Crystal & Theory & Remark & Work of interfacial separation [J m-2] \\
\hline
P4/mmm K2PtCl4(100) on R-3 Y6WO12(11-20) & ML-r²SCAN+rVV10 & this method failed a lab check & 0.8 \\
BiOF(001) [P4/nmm] deposited on GaAs(110) [F4̄3m] & ML-r²SCAN+rVV10 & this method failed a lab check & 0.4 \\
Im-3m Mo(110) on P21/c ZrO2(11-1) & ML-r²SCAN+rVV10 & this method failed a lab check & 1.9 \\
W₅Si₃(101) [I4/mcm] deposited on W(111) [Im3̄m] & ML-r²SCAN+rVV10 & this method failed a lab check & 5.7 \\
Pm-3m NbRh3(100) on Cmc21 MoP2(021) & ML-r²SCAN+rVV10 & this method failed a lab check & 4.2 \\
ZnSe(110) [F4̄3m] deposited on Ga₂Se₃(010) [Cc] & ML-r²SCAN+rVV10 & this method failed a lab check & 1.0 \\
AgInSe₂(110) [I4̄2d] deposited on SrIn₂O₄(100) [Pnma] & ML-r²SCAN+rVV10 & this method failed a lab check & 1.2 \\
P21/m TaSe3(10-1) on Pm-3m TiIr3(111) & ML-r²SCAN+rVV10 & this method failed a lab check & 1.6 \\
PbS(111) [Fm3̄m] deposited on Pb₂O₃(101̄) [P2₁/c] & ML-r²SCAN+rVV10 & this method failed a lab check & 0.7 \\
LaTe(100) [Fm3̄m] deposited on CaI₂(0001) [P3̄m1] & ML-r²SCAN+rVV10 & this method failed a lab check & 0.3 \\
WN(101̄0) [P6̄m2] deposited on Ba₂PdF₆(100) [Cmce] & ML-r²SCAN+rVV10 & this method failed a lab check & 0.7 \\
ScPO₄(110) [I4₁/amd] deposited on BaMg₂P₂(101̄1) [P3̄m1] & ML-r²SCAN+rVV10 & this method failed a lab check & 0.4 \\
Mo₃B₂(100) [P4/mbm] deposited on NbP(103) [I4₁md] & ML-r²SCAN+rVV10 & this method failed a lab check & 3.9 \\
TiTc(110) [Pm3̄m] deposited on MoTe₂(0001) [P6₃/mmc] & ML-r²SCAN+rVV10 & this method failed a lab check & 1.6 \\
Cmcm YGe3(010) on F-43m ZnSe(100) & ML-r²SCAN+rVV10 & this method failed a lab check & 1.7 \\
In(110) [I4/mmm] deposited on Te₂O₅(001) [P2₁] & ML-r²SCAN+rVV10 & this method failed a lab check & 1.0 \\
Fm-3m Co2MnSn(110) on P21/c Ba2TiO4(001) & ML-r²SCAN+rVV10 & this method failed a lab check & 0.8 \\
R-3m Sr2NBr(0001) on Im-3m W(110), fit 2 & ML-r²SCAN+rVV10 & this method failed a lab check & 0.8 \\
WP₂(021) [Cmc2₁] deposited on ZrSi₂(021) [Cmcm] & ML-r²SCAN+rVV10 & this method failed a lab check & 2.2 \\
Hf₅Ge₃(101̄0) [P6₃/mcm] deposited on Nb₅N₆(101̄0) [P6₃/mcm] & ML-r²SCAN+rVV10 & this method failed a lab check & 4.3 \\
SiC₂N₄(110) [Pn3̄m] deposited on LaSeF(101̄0) [P6₃/mmc] & ML-r²SCAN+rVV10 & this method failed a lab check & 0.6 \\
YI₃(0001) [R3̄] deposited on CsN₃(101) [I4/mcm] & ML-r²SCAN+rVV10 & this method failed a lab check & 0.2 \\
CuAl₂(110) [I4/mcm] deposited on KZnF₃(100) [Pm3̄m] & ML-r²SCAN+rVV10 & this method failed a lab check & 1.3 \\
P-3m1 MgCl2(0001) on I4/mcm BaTe2(112) & ML-r²SCAN+rVV10 & this method failed a lab check & 0.2 \\